# A fitted model's guesses for possibly hypothetical materials

Mg6Fe3Co12Ni14 in I4cm by ML-DFT-r2SCAN -> shear modulus 71 GPa
Rb2LiCeV2F15 in Cmce, (100) surface plane, from the bulk band edges by ML-r²SCAN+U -> ionization energy 7.05 eV
amorphous In49Ga31Al14Zn6 oxide by ML-DFT-r2SCAN (remark: a learned potential made the glass) -> static dielectric constant 13.5
In3AlO7 in P21 by ML-r²SCAN+U -> electron effective mass 0.45 electron masses
CuAu(101) on KTaO3(110) (cubic perovskite structure) by ML-r²SCAN+rVV10 with HSE06 band edges -> electron barrier -0.17 eV
Y7Mn9Pd15 in Cm by ML-DFT-r2SCAN -> predicted band gap 0.00 eV
amorphous S44Sb37Se19 by ML-r²SCAN with HSE06's shift (remark: a learned potential made the glass; this method failed a lab check) -> predicted Tauc gap 1.61 eV
CuMgBe2AlO5 in R3m, (0001) surface plane, from the bulk band edges by ML-DFT-HSE06 -> ionization energy 4.56 eV
ErSi/InGaP2(110) interface by ML-DFT-r2SCAN -> interface energy -0.45 J/m²
CaAl2O(BO3)2 in R-3c, Ca-site La by ML-DFT-HSE06 (remark: further charges may be stable) -> transition level above valence band (+1/0) 5.90 eV
SrLa2Fe2O7 in I4mm by ML-r²SCAN and HSE06 -> electronic permittivity 4.84
Zr2CSb2 in P63/mmc by ML-DFT-r2SCAN -> formation energy -0.72 eV per atom
Au(111) in contact with rhombohedral trifluoride-type AlF3(10−10) by ML-r²SCAN+rVV10 with HSE06 band edges -> electron barrier 2.91 eV
HgNiSe2 in P63/m by ML-r²SCAN+rVV10 -> shear modulus 11.3 GPa
ScYPt4Si4 in P4mm, (112) surface plane by ML-DFT-r2SCAN -> surface energy 1.30 J/m²
K2CaZnP2 in Pmmm by ML-r²SCAN+rVV10 -> electron effective mass 0.41 electron masses
Na4GaAl2Si3S12Br in Cc by ML-DFT-r2SCAN -> formation energy -1.16 eV per atom
junction between In0.25Ga0.75As0.5625P0.4375 and AlGaAs (87.5% Al), coherently strained to (001)-oriented GaAs by ML-HSE06 + SOC (remark: this method failed a lab check) -> hole barrier from the first layer into the second 0.34 eV
La0.9Sc0.1O1.5/GaN by ML-r²SCAN with hybrid band edges (remark: a learned potential made the glass; this method failed a lab check) -> electron barrier 1.72 eV
amorphous Ge26In15S48Te11 by ML-r²SCAN with HSE06's shift (remark: a learned potential made the glass; this method failed a lab check) -> predicted Tauc gap 1.22 eV
HfAl3/CdSe(000-1) interface by ML-DFT-r2SCAN -> interface energy 0.52 J/m²
HoScHg in Pnma, (201) surface by ML-DFT-r2SCAN -> work function 3.37 eV
NbRuPt2 in P4/mmm by ML-DFT-r2SCAN -> shear modulus 152 GPa
K3Y2AcSe6 in C2/m by ML-DFT-HSE06 -> electronic permittivity 4.73